Estimated by a model fitted to DFT

{"compound": "monoclinic HfO2", "space_group": "P2_1/c", "system": "As_O-Sc_Hf", "method": "ML-HSE06", "E_b for As_O (q = +3) + Sc_Hf (q = -1) -> (As_O-Sc_Hf) (q = +2) (positive = bound) [eV]": 1.39}